# Surrogate-model predictions for known or invented materials

Within ML-r2SCAN+rVV10, Mo(100) on LaLuO₃(001), coincidence cell 4 (remark: this method failed a lab check) is found to have a work of separation of 2.2 J/m².

Within ML-r2SCAN+rVV10, As₂O₅(101) on ScPd₃(111) (remark: this method failed a lab check) is found to have a work of separation of 2.3 J/m².